Surrogate-model predictions

C2/m Ga2O3(100) on I-4 Cu2ZnGeTe4(100) by estimated r²SCAN+rVV10 → ideal work of separation 0.2 J/m²
cubic Ir(100)/cubic CdF2(110) by estimated r²SCAN+rVV10 (remark: this method failed a lab check: work of separation) → ideal work of separation 1.2 J/m²
bcc Nb(110)/hexagonal BaNiO3(11-20) by estimated r²SCAN+rVV10 (remark: this method failed a lab check: work of separation) → ideal work of separation 4.7 J/m²
hexagonal Tm(0001)/cubic TiW(110) [bcc (110)] by estimated r²SCAN+rVV10 → ideal work of separation 3.2 J/m²
cubic CsCl(100)/cubic GaAs(110) by estimated r²SCAN+rVV10 → ideal work of separation 0.5 J/m²
L21 Co2FeAl(110)/tetragonal SrTiN2(001) by estimated r²SCAN+rVV10 (remark: this method failed a lab check: work of separation) → ideal work of separation 1.1 J/m²
rhombohedral LiPb(11-20)/orthorhombic PtGe2(110) by estimated r²SCAN+rVV10 → ideal work of separation 1.1 J/m²
orthorhombic RuB2(001)/monoclinic Bi2O3(010) by estimated r²SCAN+rVV10 (remark: this method failed a lab check: work of separation) → ideal work of separation 1.1 J/m²
hexagonal Zr(10-10)/1T'-MoTe2(001) by estimated r²SCAN+rVV10 → ideal work of separation 1.8 J/m²
Pm-3m Ni3Ge(111) on P-6m2 LiPd(10-10) by estimated r²SCAN+rVV10 → ideal work of separation 3.1 J/m²
monoclinic Al2O3(100)/tetragonal MnF2(100) by estimated r²SCAN+rVV10 → ideal work of separation 0.6 J/m²
interface between Ce(111) and Sr-terminated SrHfO3(010) (orthorhombic perovskite type) by estimated r²SCAN+rVV10 (remark: this method failed a lab check: a work of adhesion's change between two substrates) → ideal work of separation 1.3 J/m²
orthorhombic Pt2Ge3(001)/tetragonal TiAl3(112) by estimated r²SCAN+rVV10 → ideal work of separation 2.5 J/m²
β-W(100)/cubic TiW(100) [bcc (100)] by estimated r²SCAN+rVV10 → ideal work of separation 5.2 J/m²
tetragonal CoSn2(110)/C15 NdMg2(100) by estimated r²SCAN+rVV10 → ideal work of separation 2.5 J/m²
Pm-3m TbZn(110) on P6/mmm YCu5(0001) by estimated r²SCAN+rVV10 → ideal work of separation 2.6 J/m²
fcc Co(110)/rhombohedral AlF3(10-11) by estimated r²SCAN+rVV10 (remark: this method failed a lab check: work of separation) → ideal work of separation 0.7 J/m²
tetragonal CdSnP2(101)/cubic SrZrO3(110) by estimated r²SCAN+rVV10 → ideal work of separation 0.8 J/m²
tetragonal Ca4As2O(001)/half-Heusler TaRuSb(110) by estimated r²SCAN+rVV10 → ideal work of separation 1.2 J/m²
monoclinic Ni3Sn4(001)/rhombohedral Ba2NF(10-14) by estimated r²SCAN+rVV10 (remark: this method failed a lab check: work of separation) → ideal work of separation 1.1 J/m²
Pm-3m ScAl3(110) on P63mc CdS(10-10) by estimated r²SCAN+rVV10 (remark: this method failed a lab check: work of separation) → ideal work of separation 1.3 J/m²
interface between Rh(111) and OsO2(110) (rutile type) by estimated r²SCAN+rVV10 (remark: this method has passed no lab check, and failed one on pairs that react) → ideal work of separation 2.3 J/m²
orthorhombic Co2Si(100)/cubic Ta3Al2C(100) by estimated r²SCAN+rVV10 → ideal work of separation 5.9 J/m²
interface between Tl(0001) and PbO(001) (litharge type) by estimated r²SCAN+rVV10 (remark: this method failed a lab check: a work of adhesion's change between two substrates) → ideal work of separation 0.4 J/m²
C15 LuIr2(111)/rhombohedral MoS2(0001) by estimated r²SCAN+rVV10 (remark: this method failed a lab check: work of separation) → ideal work of separation 1.8 J/m²
orthorhombic Zr2Se(100)/cubic C(110) by estimated r²SCAN+rVV10 (remark: this method failed a lab check: work of separation) → ideal work of separation 3 J/m²
Im-3m Cs(100) on Pm-3m CsBr(110) by estimated r²SCAN+rVV10 (remark: this method failed a lab check: work of separation) → ideal work of separation 0.3 J/m²
B2 YAg(100)/half-Heusler TaRuSb(110) by estimated r²SCAN+rVV10 (remark: this method failed a lab check: work of separation) → ideal work of separation 3.2 J/m²
bcc V(110)/γ′-Cu3Al(021) by estimated r²SCAN+rVV10 → ideal work of separation 3.9 J/m²
interface between Al(111) and C-terminated Ti3AlC(111) (antiperovskite type) by estimated r²SCAN+rVV10 (remark: this method has passed no lab check, and failed one on pairs that react) → ideal work of separation 3.1 J/m²
P63/mmc WB2(0001) on I4/mmm OsAl2(110) by estimated r²SCAN+rVV10 (remark: this method failed a lab check: work of separation) → ideal work of separation 5 J/m²
hexagonal WC(11-20)/hexagonal BN(0001) by estimated r²SCAN+rVV10 (remark: this method failed a lab check: work of separation) → ideal work of separation 0.7 J/m²